Estimated by a model fitted to DFT

estimated HSE06 run on m-HfO2, C_O substitutional defect in the first coordination shell of interstitial Na (remark: shallow levels aren't counted) finished: ε(+5/+2) − E_V = 2.62 eV